A dilute Ca solute in Pd [I4/mmm] was studied in ML-r2SCAN, where its heat of solution from its element equals -1.94 eV.
Si substituting for Al in AgCdAlTe₃ [Cm] was studied in ML-HSE06 (remark: further charges may be stable), where its transition level above valence band (+1/0) equals 0.86 eV.
Within ML-r2SCAN, LaCeLuPN₅ [Fmmm] is found to have a hole mass of 0.85 m_e.
Within ML-r2SCAN, IrSiTe [P21/c] (at 300 K) is found to have an isotopically pure lattice thermal conductivity of 27.0 W/(m K).
Mg substituting for Ga in ordered In₀.₅Ga₀.₅P [P-4m2] was studied in ML-r2SCAN with HSE06 band edges (remark: further charges may be stable), where its transition level above valence band (0/-1) equals 0.03 eV.
Within ML-r2SCAN, Ta5Cr6Ag5Se22 [P2221] is found to have a bulk modulus of 61 GPa.
Within ML-r2SCAN, SmAuIn [P-62m] is found to have a phonon-limited resistivity at 300 K of 40.5 μΩ cm.
a K(110) coating on MoN(10−11) was studied in ML-r2SCAN+rVV10 (remark: this method failed a lab check), where its work of separation equals 1.08 J/m².
Pnma GeSe(100) on Fd-3m Si(100) was studied in ML-r2SCAN+rVV10 with HSE06 band edges, where its valence offset (film less substrate) equals -0.14 eV.
Within ML-r2SCAN, ordered Mg₀.₁₈₇₅Zn₀.₈₁₂₅O [Pmm2] (temperature: 300) is found to have a mean lattice thermal conductivity with one isotope of each element at 300 K by the Boltzmann equation in r2SCAN of 23.2 W/(m K).
YIrAl [P-62m] was studied in ML-PBEsol with spin–orbit coupling, where its phonon-limited resistivity at 300 K equals 63 μΩ cm.
Within ML-r2SCAN, SiGe(110) with a TiS overlayer is found to have an interface energy of 1.20 J/m².